Properties predicted by machine learning for materials that may not exist:

- C$_{26}$H$_{24}$N$_2$O$_6$ in P$\bar{1}$, triclinic, (0 1 0) face: ML-r2SCAN meta-GGA surface energy 0.08 J/m2
- Hf$_4$RhN$_2$ in I4/mmm, tetragonal, (1 0 9) face: ML-DFT-LDA surface energy 2.19 J/m2
- Sn5Ge4 in C2/m, (11-1) surface: ML-r2SCAN+D4 surface energy 0.82 J/m2
- LaMgCu4Al2 in R-3m, (11-23) surface: ML-r2SCAN meta-GGA surface energy 1.28 J/m2
- SbSc$_3$S$_6$ in Cm, monoclinic, (4 0 1) face: ML-r2SCAN+D4 surface energy 0.47 J/m2
- PtAl$_3$ in Pm$\bar{3}$m, cubic, (2 1 1) face: ML-DFT-LDA surface energy 1.16 J/m2
- NaCaGeO$_3$(OH) in P2$_1$, monoclinic, (1 0 0) face: ML-r2SCAN meta-GGA surface energy 0.66 J/m2
- BaAuIn in P$\bar{6}$m2, hexagonal, (10$\bar{1}$0) face: ML-r2SCAN meta-GGA surface energy 0.69 J/m2
- Al3As7Ir4Ru3 in R-3m, (01-15) surface: ML-r2SCAN+rVV10 surface energy 1.44 J/m2
- CaNb5P3IrPt8 in P-42m, (001) surface: ML-r2SCAN meta-GGA surface energy 1.14 J/m2
- BaCuInP2 in C2/m, (113) surface: ML-r2SCAN meta-GGA surface energy 0.54 J/m2
- Sc$_6$Pt$_5$ in I4/mmm, tetragonal, (1 0 1) face: ML-r2SCAN meta-GGA surface energy 1.36 J/m2